Output of a DFT surrogate for known or invented materials (not simulated directly):

When O vacancy hopping in HfO2 (P21/c) (ion charge: -2, path: the easiest) is calculated with ML-r2SCAN on a learned potential's paths, the migration energy is 0.81 eV. When interstitial Mg (Mg_i) diffusion in MgSe (P63mc) (ion charge: 2, path: the easiest) is calculated with ML-r2SCAN on a learned potential's paths, the migration energy is 0.74 eV. When Zn vacancy hopping in ZnGeN2 (Pna21) (ion charge: 2, path: the easiest) is calculated with ML-r2SCAN on a learned potential's paths, the migration energy is 1.19 eV. We ran ML-r2SCAN on a learned potential's paths on Mo vacancy hopping in Mo4Ti2C3 (R-3m) (path: the easiest) and found that its migration energy is 2.97 eV.